Properties predicted by machine learning for real and hypothetical materials (not simulated directly)

## a-Nb91S9
ML-r2SCAN+rVV10 results
remark: a learned potential made the glass
tensile modulus: 117 GPa

## Li4Ho3ScTe8 in P-3m1, Te vacancy, in the growth that favours it most
ML-r2SCAN with HSE06 band edges results
remark: further charges may be stable
ΔHf (EF = E_VBM + Eg/2): 1.15 eV